Surrogate-model predictions

crystal; space group; case; method; remark; result
A-lanthanum oxide; -; carbon atom occupying an oxygen lattice site paired with an yttrium atom occupying a lanthanum lattice site; ML-HSE06 hybrid DFT; shallow levels aren't counted; transition level above valence band (+6/+4) 2.51 eV
monoclinic zirconia; -; calcium atom occupying a zirconium lattice site paired with a phosphorus atom occupying a zirconium lattice site; surrogate HSE06 hybrid DFT; shallow levels aren't counted; transition level above valence band (+1/-1) 1.32 eV
antiferrodistortive strontium titanate; -; arsenic atom occupying a titanium lattice site paired with an interstitial nitrogen atom; ML-predicted HSE06 hybrid DFT; shallow levels aren't counted; transition level above valence band (+3/+2) 1.41 eV
theta-alumina; -; germanium atom occupying an aluminum lattice site paired with an interstitial hydrogen atom; ML-predicted HSE06 hybrid DFT; shallow levels aren't counted; transition level above valence band (0/-2) 5.9 eV
cubic boron arsenide; -; boron vacancy paired with an interstitial nitrogen atom; ML-estimated HSE06 hybrid DFT; shallow levels aren't counted; transition level above valence band (-1/-2) 1.28 eV
ordered Hf₀.₅Zr₀.₅O₂; Pc, #7; lutetium atom occupying a zirconium lattice site paired with a zirconium vacancy, compositionally ordered alloy; ML-predicted HSE06 hybrid DFT; shallow levels aren't counted; transition level above valence band (-3/-5) 2.17 eV
m-hafnium oxide; -; yttrium atom occupying a hafnium lattice site paired with an interstitial nitrogen atom; ML-estimated HSE06 hybrid DFT; shallow levels aren't counted; transition level above valence band (+3/+2) 0.11 eV
Si (silicon); -; magnesium-vacancy complex; estimated HSE06 hybrid DFT; shallow levels aren't counted; transition level above valence band (-1/-2) 0.93 eV
rhombohedral LaAlO3; R-3c; C on Al's site next to Si on Al's site; ML-estimated HSE06 hybrid DFT; shallow levels aren't counted; transition level above valence band (+3/+2) 0.36 eV
InGaZnO₄ (IGZO); P2/m, #10; tin atom occupying a zinc lattice site paired with an interstitial chromium atom, compositionally ordered alloy; surrogate HSE06 hybrid DFT; shallow levels aren't counted; transition level above valence band (+3/+2) 1.87 eV
α-quartz silica; -; interstitial copper atom paired with an interstitial potassium atom; ML-predicted HSE06 hybrid DFT; shallow levels aren't counted; transition level above valence band (+3/+2) 0.94 eV
rutile SnO2; P42/mnm; Mo on Sn's site next to W on Sn's site; ML-predicted HSE06 hybrid DFT; shallow levels aren't counted; transition level above valence band (+3/+2) 1.63 eV
argutite (germanium dioxide); -; iron atom occupying a germanium lattice site paired with a nitrogen atom occupying an oxygen lattice site; ML-predicted HSE06 hybrid DFT; shallow levels aren't counted; transition level above valence band (+5/+4) 0 eV
4H-SiC; P63mc; interstitial Ni next to interstitial Si; ML-estimated HSE06 hybrid DFT; shallow levels aren't counted; transition level above valence band (-1/-2) 3 eV
molybdenite (molybdenum disulfide); P6₃/mmc, #194; nitrogen atom occupying a sulfur lattice site paired with a tin atom occupying a molybdenum lattice site; surrogate HSE06 hybrid DFT; shallow levels aren't counted; transition level above valence band (-1/-2) 0.95 eV
wurtzite GaN; P63mc; Mo on Ga's site next to a vacancy of Ga; estimated HSE06 hybrid DFT; shallow levels aren't counted; transition level above valence band (-1/-2) 2.69 eV
zinc-blende GaAs; F-43m; Hf on Ga's site next to Mn on Ga's site; ML-predicted HSE06 hybrid DFT; shallow levels aren't counted; transition level above valence band (+1/0) 0.13 eV
β-silicon nitride; -; carbon atom occupying a nitrogen lattice site paired with a zirconium atom occupying a silicon lattice site; surrogate HSE06 hybrid DFT; shallow levels aren't counted; transition level above valence band (+1/0) 1.27 eV
cubic yttrium oxide; Ia3̄, #206; tungsten atom occupying an yttrium lattice site paired with an interstitial beryllium atom; estimated HSE06 hybrid DFT; shallow levels aren't counted; transition level above valence band (+5/+4) 1.83 eV
hexagonal boron nitride; -; barium atom occupying a boron lattice site paired with an interstitial fluorine atom; ML-HSE06 hybrid DFT; shallow levels aren't counted; transition level above valence band (0/-1) 2.7 eV
β-Ga2O3; C2/m; Cl on O's site next to La on Ga's site; ML-predicted HSE06 hybrid DFT; shallow levels aren't counted; transition level above valence band (+2/+1) 0.34 eV
C; Fd-3m; Be on C's site next to interstitial vanadium (V, which isn't a vacancy); estimated HSE06 hybrid DFT; shallow levels aren't counted; transition level above valence band (+1/0) 2.44 eV
α-calcium fluoride; -; tin atom occupying a calcium lattice site paired with a fluorine self-interstitial; ML-HSE06 hybrid DFT; shallow levels aren't counted; transition level above valence band (+2/+1) 0.69 eV
Si₂N₂O (disilicon dinitride oxide); Cmc2₁, #36; molybdenum atom occupying a silicon lattice site paired with a tungsten atom occupying a silicon lattice site; ML-predicted HSE06 hybrid DFT; shallow levels aren't counted; transition level above valence band (-1/-2) 5.66 eV
ZrSiO4; I41/amd; interstitial Cl next to interstitial Ni; ML-predicted HSE06 hybrid DFT; shallow levels aren't counted; transition level above valence band (0/-1) 4.15 eV
ZnO (zinc oxide); -; silver atom occupying a zinc lattice site paired with a copper atom occupying a zinc lattice site; surrogate HSE06 hybrid DFT; shallow levels aren't counted; transition level above valence band (0/-1) 1.21 eV
2H-tungsten diselenide; P6₃/mmc, #194; nickel atom occupying a tungsten lattice site paired with a strontium atom occupying a tungsten lattice site; estimated HSE06 hybrid DFT; shallow levels aren't counted; transition level above valence band (-2/-3) 1.36 eV
MgO (magnesium oxide); -; titanium atom occupying a magnesium lattice site paired with an interstitial nickel atom; estimated HSE06 hybrid DFT; shallow levels aren't counted; transition level above valence band (+1/0) 4.84 eV
zinc blende ZnS; -; arsenic atom occupying a sulfur lattice site paired with an interstitial lithium atom; estimated HSE06 hybrid DFT; shallow levels aren't counted; transition level above valence band (+2/+1) 0.05 eV